## triclinic CsRb3InHf2ZrSbO12 (No. 1)
ML-DFT-r2SCAN results
heat of formation: -2.6 eV/atom

## tetragonal Fr2HgMgF6 (No. 139)
ML-DFT-r2SCAN results
heat of formation: -2.8 eV/atom

## monoclinic Zr6PdMg5 (No. 12)
ML-DFT-r2SCAN results
heat of formation: -0.1 eV/atom

## triclinic Ca7V3N9 (No. 2)
ML-DFT-r2SCAN results
heat of formation: -1.3 eV/atom

## monoclinic Ag2TiF6 (No. 14)
ML-r²SCAN+U results
heat of formation: -2.6 eV/atom

## AuCO3 (Cmcm)
ML-DFT-r2SCAN results
heat of formation: -0.7 eV/atom

## orthorhombic Ca2GdO3 (No. 71)
ML-r²SCAN+rVV10 results
heat of formation: -3.1 eV/atom

## cubic Nb4N3 (No. 221)
ML-DFT-PBEsol results
heat of formation: -1.1 eV/atom

## tetragonal Gd2Cu2Sb2Ru (No. 123)
ML-DFT-r2SCAN results
heat of formation: -0.7 eV/atom

## Cs2LiGaAs2 (Ibam)
ML-r²SCAN+rVV10 results
heat of formation: -0.7 eV/atom

## Fr6SrI2ClF5 (C2/m)
ML-r²SCAN+rVV10 results
heat of formation: -2.7 eV/atom

## orthorhombic Sc5Si2Se2 (No. 64)
ML-HSE06+D3 results
heat of formation: -1.3 eV/atom